AuAl₂ on top of In₂AsP(110) by ML-r²SCAN → interfacial energy σ 0.72 J/m^2